Estimates, from a fitted model

For each compound: ML-estimated enthalpy of formation [eV/atom]; ML-estimated bulk modulus [GPa]; ML-estimated Debye temperature θ_D [K]; ML-estimated melting point [kelvins]
Fe₂Ba: 0.20, 45, 182, 1084
Ca₁.₇₁₁₁Mg₀.₀₅₂₉H₂.₅₂₉I (P3̄m1, trigonal): -1.0, 29, 305, 1102
Dy3HoO6: -3.9, 150, 383, 2596
Rb₂Zn₂Ni₄AsF₁₇: -2.5, 60, 357, 1138
Ho₆O: -0.9, 58, 209, 1694
K₂PtI₄ (P4/mmm, tetragonal): -1.1, 11, 114, 765
Te₃Y₂: -1.6, 39, 207, 1798
I-43m Yb5Mg24: -0.08, 36, 297, 908